Estimates for ideal, clean interfaces

CrO2(110) [P42/mnm] grown on TaN(11-20) [P-62m] | ML-predicted r2SCAN+rVV10 | work per unit area to separate the interface into two free surfaces: 1.19 J/m^2
Zr5Te4(100) [I4/m] grown on Bi3Se4(0001) [R-3m] | ML-predicted r2SCAN+rVV10 | work per unit area to separate the interface into two free surfaces: 0.92 J/m^2
BaZrO3(110) [Pm-3m] grown on CuAlO2(01-12) [R-3m] | ML-predicted r2SCAN+rVV10 | work per unit area to separate the interface into two free surfaces: 1.5 J/m^2
CuTe(001) [Pmmn] grown on TaO2(110) [P42/mnm] | ML-predicted r2SCAN+rVV10 | work per unit area to separate the interface into two free surfaces: 0.45 J/m^2
P4132 Nb3Al2C(100) on I4/mmm Ba4As2O(001) | ML-predicted r2SCAN+rVV10 (remark: this method failed a lab check: work of separation) | work per unit area to separate the interface into two free surfaces: 1.93 J/m^2
Ca(001) on top of litharge-structured SnO(001) | ML-predicted r2SCAN+rVV10 (remark: this method failed a lab check: a work of adhesion's change between two substrates) | reversible work per unit area to separate the interface into two free surfaces: 0.57 J/m^2
Pnma IrGe(001) on P6/mmm TiB2(10-11) | ML-predicted r2SCAN+rVV10 | work per unit area to separate the interface into two free surfaces: 3.18 J/m^2
NbRu(110) [P4/mmm] grown on MoSe2(0001) [P63/mmc] | ML-predicted r2SCAN+rVV10 (remark: this method failed a lab check: work of separation) | work per unit area to separate the interface into two free surfaces: 1.39 J/m^2
ZrIr3(111) [Pm-3m] grown on PtF4(100) [Fdd2] | ML-predicted r2SCAN+rVV10 (remark: this method failed a lab check: work of separation) | work per unit area to separate the interface into two free surfaces: 2.52 J/m^2
HoTl(110) [Pm-3m] grown on MgH2(110) [P42/mnm] | ML-predicted r2SCAN+rVV10 (remark: this method failed a lab check: work of separation) | work per unit area to separate the interface into two free surfaces: 1.15 J/m^2
NbB2(0001) [P6/mmm] grown on K(110) [Im-3m] | ML-predicted r2SCAN+rVV10 | work per unit area to separate the interface into two free surfaces: 1.45 J/m^2
Pnma PdGe(111) on Fm-3m Au(110) | ML-predicted r2SCAN+rVV10 | work per unit area to separate the interface into two free surfaces: 2.3 J/m^2
NdS2(100) [P21/c] grown on TlBr(100) [Pm-3m] | ML-predicted r2SCAN+rVV10 | work per unit area to separate the interface into two free surfaces: 0.43 J/m^2
ThTe(110) [Pm-3m] grown on PdHg(110) [P4/mmm] | ML-predicted r2SCAN+rVV10 | work per unit area to separate the interface into two free surfaces: 1.88 J/m^2
Na(110) [Im-3m] grown on RbYS2(10-14) [R-3m] | ML-predicted r2SCAN+rVV10 (remark: this method failed a lab check: work of separation) | work per unit area to separate the interface into two free surfaces: 0.26 J/m^2
Fm-3m HfN(100) on P6222 NbSi2(10-10) | ML-predicted r2SCAN+rVV10 | work per unit area to separate the interface into two free surfaces: 2.72 J/m^2
P63/mmc Hf3Al3C5(0001) on Fm-3m ZrO2(111) | ML-predicted r2SCAN+rVV10 (remark: this method failed a lab check: work of separation) | work per unit area to separate the interface into two free surfaces: 2.44 J/m^2
NiB(111) [Cmcm] grown on GdScO3(001) [Pnma] | ML-predicted r2SCAN+rVV10 (remark: this method failed a lab check: work of separation) | work per unit area to separate the interface into two free surfaces: 1.62 J/m^2
Ru(0001) [P63/mmc] grown on TmAu(110) [Pm-3m] | ML-predicted r2SCAN+rVV10 | work per unit area to separate the interface into two free surfaces: 3.66 J/m^2
Cmmm BiTi8O7(010) on Pnma ZrPtGe(100) | ML-predicted r2SCAN+rVV10 | work per unit area to separate the interface into two free surfaces: 2.54 J/m^2
Ba2Nb5O9(001) [P4/mmm] grown on CoAl(110) [Pm-3m] | ML-predicted r2SCAN+rVV10 | work per unit area to separate the interface into two free surfaces: 2 J/m^2
Mg(0001) on top of Mo-ended A15-structured Mo3Si(110) | ML-predicted r2SCAN+rVV10 (remark: this method has passed no lab check, and failed one on pairs that react) | reversible work per unit area to separate the interface into two free surfaces: 2.62 J/m^2
V(100) [Im-3m] grown on TiH2(112) [I4/mmm] | ML-predicted r2SCAN+rVV10 | work per unit area to separate the interface into two free surfaces: 3.68 J/m^2
TaN(100) [Fm-3m] grown on Ba2Bi2O5(100) [P21/c] | ML-predicted r2SCAN+rVV10 (remark: this method failed a lab check: work of separation) | work per unit area to separate the interface into two free surfaces: 1.36 J/m^2